# Neural-network predictions

ML-r2SCAN run on YNi3 on a Ge (110) substrate finished: interfacial energy σ = -0.34 J/m^2